SrLa2MoO6 (P21/c) by ML-hybrid DFT (HSE06) → electronic permittivity 4.39
a-Si0.66Ti0.18Al0.16Ox by ML-DFT (r2SCAN) (remark: a learned potential made the glass) → estimated gap with tail states 3.24 eV
a-La0.68Sr0.18Zr0.14Ox by ML-r2SCAN+rVV10 (remark: a learned potential made the glass) → Young's modulus 76 GPa
Si0.5Ge0.5/Si0.75Ge0.25 on Ge(110) by ML-HSE06 + SOC (remark: this method failed a lab check) → hole barrier from the first layer into the second 0.13 eV
Ni3Co2Zr2Ge3(0 1 1) slab (Pnma) by an ML model of the study of adsorption in HSE06 (starting from r2SCAN's structures) → adsorption energy of H by HSE06 -1.06 eV
junction between InAs and In0.9375Ga0.0625As0.3125P0.6875 grown on In0.75Al0.25As(001) by ML-HSE06 + SOC (remark: this method failed a lab check) → electron barrier from the first layer into the second 0.32 eV
amorphous Pb32Sb9Se40Te19 by ML-hybrid DFT (HSE06) (remark: a learned potential made the glass) → estimated gap without tail states 1.61 eV
amorphous yttrium silicon tantalum oxynitride (Y0.46Si0.44Ta0.1O1.369N0.301) by ML-hybrid DFT (HSE06) (remark: a learned potential made the glass) → estimated gap with tail states 4.40 eV
WO3(−101) (monoclinic tungsten trioxide structure) with a Na(110) overlayer by ML-r2SCAN+rVV10 with HSE06 band edges → electron barrier -0.13 eV
VN(100) (Fm-3m) grown on AlInAs2(100) (P-4m2) [zincblende (110)] by ML-r2SCAN+rVV10 (remark: this method failed a lab check) → work of separation 0.78 J/m²
Zr2Ni(101) (I4/mcm) on a GdNbO4(010) (C2/c) substrate by ML-r2SCAN+rVV10 with HSE06 band edges (remark: this method failed a lab check; 4f levels left out) → electron barrier 0.73 eV
junction between Al0.8125Ga0.1875As and InP grown on GaAs0.8125Sb0.1875(001) by ML-HSE06 + SOC (remark: this method failed a lab check) → hole barrier from the first layer into the second -0.04 eV
potassium copper phosphate (KCuPO4) (P21) by ML-DFT (r2SCAN) → formation energy -2.01 eV/atom
calcium peroxide (CaO2) (C2/c), C_O by ML-DD-RSH-CAM (remark: further charges may be stable) → transition level above valence band (0/-1) 5.25 eV
Zn2Pd2Ba(1 1 1) slab (Fddd) by ML-DFT (r2SCAN) → work function 2.59 eV
RuZnLaSrO6 (F-43m) by ML-hybrid DFT (HSE06) → electronic permittivity 5.44
Ag2ZnSiSe4 (I-4) by ML-DFT (r2SCAN) → formation energy -0.48 eV/atom
Mo15Fe4Sr6Se24S16 (P21) by ML-r2SCAN+U (remark: without LO-TO splitting) → highest zone-center phonon 434 cm-1
Ga2In3NiY3 (P-62m) by ML-DFT (r2SCAN) → bulk modulus 81 GPa
AlIr2Sr2 (C2/c) by ML-DFT (r2SCAN) → shear modulus 33.9 GPa
Fe3Nd2NaAsO11 (P-1) by ML-r2SCAN+U → hole mass 2.36 m_e
Ti5In2O11 (P21/m), T/K = 300 by ML-r2SCAN+U → isotopically pure lattice thermal conductivity 1.76 W/(m K)
junction between In0.125Ga0.875As and In0.125Al0.875As0.6875Sb0.3125 grown on GaAs(001) by ML-HSE06 + SOC (remark: this method failed a lab check) → electron barrier from the first layer into the second 0.22 eV
Al7Cd16Ag8PS32 (I-42m) by ML-r2SCAN, without spin-orbit coupling, averaged at 300 K, over all directions → mean hole mass 3.17 mₑ